KLiGeF6 [P312] by ML-r2SCAN => mean lattice thermal conductivity with one isotope of each element at 300 K by the Boltzmann equation in r2SCAN 1.84 W/(m K)